Estimated by a model fitted to DFT

compound, case, method, binding energy (positive if they attract) (Fermi level at the conduction band's bottom) [eV]
monoclinic hafnium dioxide, Fe_i–H_i, ML-estimated hybrid DFT (HSE06), -0.01